Output of a DFT surrogate for real and hypothetical materials (not simulated directly)

With ML-DFT (r2SCAN), we obtain for SrYAuSe3 in Cmcm an effective mass (holes) of 0.67 m_0.
With ML-r²SCAN+rVV10, we obtain for Lu3CuGeSe7 in P63 an effective mass (holes) of 0.90 m_0.